Output of a DFT surrogate for known or invented materials (not first-principles results)

When Li2UB2TeO9 (Cc) is calculated with ML-r2SCAN, the static dielectric constant ε_0 is 12.

We ran ML-r2SCAN on SnTi₂Sc₂Si₂O₁₃ (P312) and found that its static dielectric constant ε_0 is 19.

We ran ML-r2SCAN+U and HSE06 on NiAlTeO₆ (C2) and found that its static dielectric constant ε_0 is 12.

When NbBaRbO₄ (Pnma) is calculated with ML-HSE06, the static dielectric constant ε_0 is 11.